However they are worded, all statements below give machine-learned estimates of the named method's results, not calculations or measurements. Some random noise has been added.

Evaluating the dopant segregation energy for Al at a site normally held by Si sitting between the Cr3Si film and the Si (110) surface (remark: an idealized interface) with estimated r2SCAN gives about -1.4 eV.
Estimated r2SCAN segregation energy for N substituting for Si at the interface of Si (100) with an overlayer of MoN (remark: an idealized interface): about -2.1 eV.
Evaluating the dopant segregation energy (positive if the dopant prefers the semiconductor interior to every interface site) for an extra Cl atom between lattice sites placed at the a-Hf0.6Mg0.4O1.6-on-Si (100) interface (remark: an idealized interface; a learned potential made the glass) with estimated r2SCAN gives -4.6 eV.
In this work, the bulk-to-interface transfer energy (dopant energy at the best interface site minus that in the semiconductor) for one Sc atom in an interstitial position at the interface of Si (110) with an overlayer of Ag (remark: an idealized interface) at the estimated r2SCAN level is -2.6 eV.
Estimated r2SCAN puts the dopant segregation energy (positive if the dopant prefers the semiconductor interior to every interface site) for one Cr atom in an interstitial position at the Si (100) face beneath a layer of LaC2 (remark: an idealized interface) at -1.8 eV.
Question: For Mg occupying one Si site sitting between the Hf2Au film and the Si (110) surface (remark: an idealized interface), what is the segregation energy (negative when the best interface site is more stable than a site inside the semiconductor) in estimated r2SCAN? Answer: about -2.37 eV.
For P on a host lattice site at an interface site in the YSb (rock salt)/Si (111) stack (remark: an idealized interface), the bulk-to-interface transfer energy (dopant energy at the best interface site minus that in the semiconductor) at the estimated r2SCAN level of theory is about -2.2 eV.
Density functional theory with estimated r2SCAN puts the interfacial segregation energy for Se at a site normally held by Si in the interfacial region of Mg (hcp)/Si (110) (remark: an idealized interface) at about -2.09 eV.
Going by estimated r2SCAN, the bulk-to-interface transfer energy (dopant energy at the best interface site minus that in the semiconductor) for a single P atom replacing Si at the junction of Hf4CuSi4 (relaxed from COD 7213544) and SiGe (110) (remark: an idealized interface) should be about -1.4 eV.
Checked the estimated r2SCAN energy of segregation (dopant at the optimal interface site minus dopant in the semiconductor) for the Mo3Ge/Ge (100) heterointerface hosting Be on the Ge sublattice (remark: an idealized interface) and got -0.69 eV.
At the estimated r2SCAN level, the interfacial segregation energy for a single C atom replacing Si at the Si (100) face beneath a layer of Pd (remark: an idealized interface) is about -0.7 eV.
For a system consisting of one Hf atom in an interstitial position at the Si (100) face beneath a layer of a-Al0.6Nd0.4O1.5 (remark: an idealized interface; a learned potential made the glass), the estimated r2SCAN energy of segregation (dopant at the optimal interface site minus dopant in the semiconductor) is -2.3 eV.
